Values estimated by a neural network for materials that may not exist.

With ML-r2SCAN meta-GGA, we obtain for Sc6ON2 (P-3m1) an αV/3 at room temperature of 8.7 10⁻⁶/K.
With ML-r²SCAN, quasi-harmonic to first order, we obtain for Cu3InO6 (Cmmm, orthorhombic) an average linear CTE at room temperature (r2SCAN) of 7.9 10⁻⁶/K.
With ML-r²SCAN, quasi-harmonic to first order, we obtain for AlSbO4 (aluminum antimonate) (Cmmm, orthorhombic) an average linear CTE at room temperature (r2SCAN) of 4.6 10⁻⁶/K.
With ML-r²SCAN, quasi-harmonic to first order, we obtain for Mg2Pb3Se2O3 (P-62m, hexagonal) an average linear CTE at room temperature (r2SCAN) of 15.8 10⁻⁶/K.
Calculations on Ca3Ag2Al7 (R-3m) with ML-r²SCAN, quasi-harmonic to first order yield an average linear CTE at room temperature (r2SCAN) of 15.5 10⁻⁶/K.
With ML-r²SCAN, quasi-harmonic to first order, we obtain for HfNb2Ga (Cmcm, orthorhombic) an average linear CTE at room temperature (r2SCAN) of 7.7 10⁻⁶/K.
Calculations on Nb2Ru3Pt3 (Pmmm, orthorhombic) with ML-r²SCAN, quasi-harmonic to first order yield an average linear CTE at room temperature (r2SCAN) of 7.2 10⁻⁶/K.
With ML-r2SCAN meta-GGA, we obtain for Be2TeSe (F-43m, cubic) an αV/3 at room temperature of 8.2 10⁻⁶/K.
With ML-r2SCAN meta-GGA, we obtain for C6H12PON3 (R3m, rhombohedral) an αV/3 at room temperature of 23.3 10⁻⁶/K.
Calculations on Ca3La3S4 (R-3, rhombohedral) with ML-r²SCAN+rVV10, quasi-harmonic to first order yield an average linear CTE at room temperature (r2SCAN) of 11.9 10⁻⁶/K.
With ML-r2SCAN meta-GGA, we obtain for Mn3Nb3AlO12 (P-6m2, hexagonal) an αV/3 at room temperature of 6.8 10⁻⁶/K.
Calculations on LiAgO (I4/mmm) with ML-r²SCAN, quasi-harmonic to first order yield an average linear CTE at room temperature (r2SCAN) of 13.5 10⁻⁶/K.
With ML-r²SCAN, quasi-harmonic to first order, we obtain for CaMg15Se16 (Cmmm) an average linear CTE at room temperature (r2SCAN) of 16.4 10⁻⁶/K.
Calculations on LaAsSiO6 (P-6c2) with ML-r²SCAN, quasi-harmonic to first order yield an average linear CTE at room temperature (r2SCAN) of 4.0 10⁻⁶/K.
Calculations on NaWSi2 (I4/mmm, tetragonal) with ML-r²SCAN, quasi-harmonic to first order yield an average linear CTE at room temperature (r2SCAN) of 13.9 10⁻⁶/K.
With ML-r2SCAN meta-GGA, we obtain for EuCo2Ga3 (Cmcm, orthorhombic) an αV/3 at room temperature of 13.7 10⁻⁶/K.
With ML-r²SCAN, quasi-harmonic to first order, we obtain for ScHfPdAu (F-43m, cubic) an average linear CTE at room temperature (r2SCAN) of 11.7 10⁻⁶/K.
With ML-r2SCAN meta-GGA, we obtain for Rh6Co7Ga16 (Fm-3m, cubic) an αV/3 at room temperature of 12.5 10⁻⁶/K.
Calculations on Ni3SnPt10W (Pnma, orthorhombic) with ML-r²SCAN, quasi-harmonic to first order yield an average linear CTE at room temperature (r2SCAN) of 10.1 10⁻⁶/K.
Calculations on Ca3ScAs4 (C2/m, monoclinic) with ML-r²SCAN+rVV10 yield an αV/3 at room temperature of 13.5 10⁻⁶/K.
With ML-r²SCAN, quasi-harmonic to first order, we obtain for SrLa2Co (R-3m, rhombohedral) an average linear CTE at room temperature (r2SCAN) of 13.0 10⁻⁶/K.
With ML-r²SCAN, quasi-harmonic to first order, we obtain for VPtAl2 (P4/mmm) an average linear CTE at room temperature (r2SCAN) of 9.8 10⁻⁶/K.
Calculations on RbLaNb2O7 (P4/mmm, tetragonal) with ML-r2SCAN meta-GGA yield an αV/3 at room temperature of 12.5 10⁻⁶/K.
Calculations on La3RhO6 (Pm, monoclinic) with ML-r²SCAN, quasi-harmonic to first order yield an average linear CTE at room temperature (r2SCAN) of 8.0 10⁻⁶/K.